Machine-learning estimates, not calculations

Pm-3m Ti3InN(111) on R-3m RbTmO2(0001) | surrogate r2SCAN+rVV10 (remark: this method failed a lab check: work of separation) | work of separation 0.5 J m-2
cubic ZrRh$_{3}$ (100) deposited on hexagonal Ru (0001) | surrogate r2SCAN+rVV10 | work of separation 4.8 J m-2
TiN(001) on LiAlO2(100) (γ-LiAlO2 structure) | surrogate r2SCAN+rVV10 (remark: this method failed a lab check: a work of adhesion's change between two substrates) | work of separation 0.8 J m-2
rhombohedral Ti$_{8}$C$_{5}$ (01$\bar{1}$2) deposited on orthorhombic Zr$_{3}$AlN (021) | surrogate r2SCAN+rVV10 | work of separation 3.4 J m-2
hexagonal NiSb (10$\bar{1}$0) deposited on monoclinic Ni$_{3}$Sn$_{4}$ (20$\bar{1}$) | surrogate r2SCAN+rVV10 | work of separation 1.7 J m-2
cubic CuCl (110) deposited on cubic Rb$_{2}$Te (110) | surrogate r2SCAN+rVV10 | work of separation 0.4 J m-2
I4/mcm W5Si3(100) on Pm-3m Po(100) | surrogate r2SCAN+rVV10 | work of separation 1.6 J m-2
Pnma Cr3C2(001) on P-4m2 AlGaAs2(001) [zincblende (100)] | surrogate r2SCAN+rVV10 (remark: this method failed a lab check: work of separation) | work of separation 2.4 J m-2
cubic Pt (100) deposited on cubic Li$_{2}$Te (110) | surrogate r2SCAN+rVV10 (remark: this method failed a lab check: work of separation) | work of separation 1.9 J m-2
TaN (10$\bar{1}$0) (P$\bar{6}$m2) deposited on tetragonal LaOF (001) | surrogate r2SCAN+rVV10 (remark: this method failed a lab check: work of separation) | work of separation 1.1 J m-2
Fm-3m PtIn2(110) on P42/nmc Zn3P2(100) | surrogate r2SCAN+rVV10 (remark: this method failed a lab check: work of separation) | work of separation 1.4 J m-2
cubic Cu (111) deposited on cubic CoAl (110) | surrogate r2SCAN+rVV10 | work of separation 3.6 J m-2
tetragonal FePt (001) deposited on orthorhombic PtGe$_{2}$ (110) | surrogate r2SCAN+rVV10 | work of separation 3.4 J m-2
Fm-3m NaCl(110) on I-42d ZnSnP2(100) | surrogate r2SCAN+rVV10 | work of separation 0.3 J m-2
W (110) (Im$\bar{3}$m) deposited on rhombohedral Ni$_{3}$C (10$\bar{1}$4) | surrogate r2SCAN+rVV10 | work of separation 5 J m-2
tetragonal YB$_{4}$ (001) deposited on cubic Cr$_{3}$Si (100) | surrogate r2SCAN+rVV10 | work of separation 4 J m-2